Estimates for ideal, clean interfaces

Sm₂O₂Se(01-11)/SrCO₃(001) junction; estimated r²SCAN+rVV10; work of separation 0.6 J/m²
Pnma YScO3(001) on Pnnm OsP2(010); estimated r²SCAN+rVV10; work of separation 1.5 J/m²
YPt₃(110)/Sr₃SiO(100) junction; estimated r²SCAN+rVV10 (remark: this method failed a lab check: work of separation); work of separation 2.7 J/m²
ZrSi(001)/Ba₃P₂O₈(0001) junction; estimated r²SCAN+rVV10 (remark: this method failed a lab check: work of separation); work of separation 0.9 J/m²
PdGa(111)/Sr₄As₂O(001) junction; estimated r²SCAN+rVV10 (remark: this method failed a lab check: work of separation); work of separation 1.7 J/m²
Fm-3m Ir(110) on Pm-3m BaMoO3(111); estimated r²SCAN+rVV10; work of separation 4 J/m²
Fm-3m Ir(100) on R-3m CuRhO2(01-12); estimated r²SCAN+rVV10 (remark: this method failed a lab check: work of separation); work of separation 3.1 J/m²
Ta₂Ni(110)/Ni₃N(10-11) junction; estimated r²SCAN+rVV10; work of separation 5.5 J/m²
LaCuO₃(10-14)/Ta(110) junction; estimated r²SCAN+rVV10; work of separation 5.9 J/m²
CoB(210)/Sr₂TiO₄(001) junction; estimated r²SCAN+rVV10 (remark: this method failed a lab check: work of separation); work of separation 1.5 J/m²
YOF(0001)/SnTe(100) junction; estimated r²SCAN+rVV10; work of separation 0.3 J/m²
Na₃As(0001)/InF₃(0001) junction; estimated r²SCAN+rVV10; work of separation 1.5 J/m²
FeNi₃(111)/CaMg₂As₂(0001) junction; estimated r²SCAN+rVV10 (remark: this method failed a lab check: work of separation); work of separation 1.6 J/m²
Si-terminated Mo₅Si₃(110) (W5Si3 structure)–Ag(111) interface; estimated r²SCAN+rVV10 (remark: this method has passed no lab check, and failed one on pairs that react); work of separation 2 J/m²
Sr₂Nb₅O₉(001)/MoP(0001) junction; estimated r²SCAN+rVV10; work of separation 2.7 J/m²
CuAl₂(211)/Ru(10-10) junction; estimated r²SCAN+rVV10; work of separation 4.6 J/m²